Values estimated by a neural network for real and hypothetical materials (not simulated directly)

VPd3 contact on silicon(001), with Sc segregation / ML-r²SCAN with HSE06 band edges (remark: this method failed a lab check) / electron barrier 0.52 eV